At the ML-r2SCAN+rVV10 level, amorphous Bi65Pd35 oxide (remark: a learned potential made the glass) shows an E_form of -1.16 eV/atom.

At the ML-r2SCAN+rVV10 level, Y0.95Al0.05O1.5 glass (remark: a learned potential made the glass) shows an E_form of -3.77 eV/atom.

At the ML-DFT (r2SCAN) level, non-crystalline Fe0.41Co0.34Zr0.25 (remark: a learned potential made the glass) shows an E_form of -0.02 eV/atom.

According to ML-r2SCAN+rVV10, amorphous Si70H15C8P7 at 2.464 g/cm³ (remark: a learned potential made the glass) has an E_form of 0.22 eV/atom.